Predictions of a model fitted to DFT for possibly hypothetical materials (not calculations):

## Im-3m Ta(110) on Pm-3m BaZrO3(100)
ML-r²SCAN+rVV10 results
remark: this method failed a lab check
work of separation: 2.00 J/m²

## film of Ti$_2$InN(0001) (P6$_3$/mmc) on Rh$_2$P(110) (Fm$\bar{3}$m)
ML-r²SCAN+rVV10 results
remark: this method failed a lab check
work of separation: 4.82 J/m²

## Fd-3m C(111) on Fm-3m Co2FeAl(100)
ML-r²SCAN+rVV10 results
remark: this method failed a lab check
work of separation: 6.04 J/m²

## film of PtAl(110) (P2$_1$3) on WS$_2$(0001) (P6$_3$/mmc)
ML-r²SCAN+rVV10 results
remark: this method failed a lab check
work of separation: 0.72 J/m²

## film of BaCu$_2$Se$_2$(001) (Pnma) on In$_6$S$_7$(001) (P2$_1$/m)
ML-r²SCAN+rVV10 results
remark: this method failed a lab check
work of separation: 0.92 J/m²

## P21/m TiS3(001) on Fm-3m CaF2(111)
ML-r²SCAN+rVV10 results
remark: this method failed a lab check
work of separation: 0.27 J/m²

## film of LiZnP(110) (F$\bar{4}$3m) on CsGeI$_3$(11$\bar{2}$0) (R3m)
ML-r²SCAN+rVV10 results
remark: this method failed a lab check
work of separation: 0.30 J/m²

## film of TiO$_2$(100) (P4$_2$/mnm) on MgSe(100) (Fm$\bar{3}$m)
ML-r²SCAN+rVV10 results
remark: this method failed a lab check
work of separation: 0.51 J/m²

## film of YZn(110) (Pm$\bar{3}$m) on Cu$_2$GeTe$_3$(010) (Imm2)
ML-r²SCAN+rVV10 results
remark: this method failed a lab check
work of separation: 1.85 J/m²

## Fm-3m La(100) on P41212 TeO2(100)
ML-r²SCAN+rVV10 results
remark: this method failed a lab check
work of separation: 5.49 J/m²

## P-6m2 MoP(0001) on I41/a CaWO4(101)
ML-r²SCAN+rVV10 results
remark: this method failed a lab check
work of separation: 1.15 J/m²

## film of LiBr(100) (Fm$\bar{3}$m) on Ba$_2$BiSbO$_6$(11$\bar{2}$0) (R$\bar{3}$)
ML-r²SCAN+rVV10 results
remark: this method failed a lab check
work of separation: 0.56 J/m²

## film of Pt$_3$Ge(101) (I4/mcm) on Ag$_3$Sn(100) (Pmmn)
ML-r²SCAN+rVV10 results
remark: this method failed a lab check
work of separation: 2.47 J/m²

## film of HfRu(110) (Pm$\bar{3}$m) on PbZrO$_3$(100) (Pbam)
ML-r²SCAN+rVV10 results
remark: this method failed a lab check
work of separation: 1.56 J/m²

## film of KZnF$_3$(100) (Pm$\bar{3}$m) on GeTe(100) (Fm$\bar{3}$m)
ML-r²SCAN+rVV10 results
remark: this method failed a lab check
work of separation: 0.49 J/m²

## film of RuO$_2$(110) (P4$_2$/mnm) on Hf$_3$AlN(001) (Cmcm), lattice match 3
ML-r²SCAN+rVV10 results
remark: this method failed a lab check
work of separation: 5.46 J/m²